Machine-learning estimates, not calculations

| crystal | method | remark | result |
|---|---|---|---|
| titanium nitride (001)/Pt-terminated PtCoO2(0001) (delafossite type) | estimated r2SCAN+rVV10 | this method has passed no lab check, and failed one on pairs that react | separation work 3.9 J/m2 |
| TbMg(100)/zinc oxide (11-20) | estimated r2SCAN+rVV10 | this method failed a lab check: work of separation | ideal work of separation (W_sep) 3.4 J/m2 |
| molybdenum disilicide (101)/titanium dioxide (110) [P42/mnm] | estimated r2SCAN+rVV10 | this method failed a lab check: work of separation | ideal work of separation (W_sep) 1.4 J/m2 |
| YPd3(100)/diplatinum silicide (100) | estimated r2SCAN+rVV10 | - | ideal work of separation (W_sep) 3.2 J/m2 |